crystal, space group, case, theory, remark, (1+/0) thermodynamic transition level above the valence band edge [eV]
Zr(TeO₃)₂, "P4₁2₁2, #92", H interstitial (Hᵢ), ML-DD-RSH-CAM, further charges may be stable, 4.21
Ba2PO3N, Pnma, interstitial O, ML-r2SCAN with HSE06 band edges, further charges may be stable, 0.90